Machine-learning estimates, not calculations

Formula; Method; Remark; Result
film of V(110) on Ti-terminated Ti2AlN(0001) (211 MAX type); surrogate r2SCAN+rVV10; this method has passed no lab check, and failed one on pairs that react; reversible work per unit area to separate the interface into two free surfaces 5.11 J/m²
ZrIr3(111) (Pm-3m)/Ca(110) (Fm-3m) junction; surrogate r2SCAN+rVV10; -; work per unit area to separate the interface into two free surfaces 2.57 J/m²